Crystal; Theory; Remark; Barrier height ΦBn [eV]
β-Ga2O3(010)–ScNi interface; ML-r²SCAN with HSE06 band edges; this method failed a lab check; 0.03
AlGaN2(000-1)–ScAu interface; ML-r²SCAN with HSE06 band edges; this method failed a lab check; 1.48
BAs(001)–Ta2AlC interface; ML-r²SCAN with HSE06 band edges; this method failed a lab check; 1.06
4H-SiC(000-1)–RuAl interface; ML-r²SCAN with HSE06 band edges; this method failed a lab check; 2.08